Estimated by a model fitted to DFT

estimated r2SCAN+rVV10 gives cubic YPt<sub>3</sub>(100) deposited on orthorhombic CsPbBr<sub>3</sub>(010) (remark: this method failed a lab check: work of separation) an interface separation energy of 1.38 J/m².
estimated r2SCAN+rVV10 predicts that monoclinic ZrTe<sub>3</sub>(001) deposited on cubic Cs(100) has an interface separation energy of 1.02 J/m².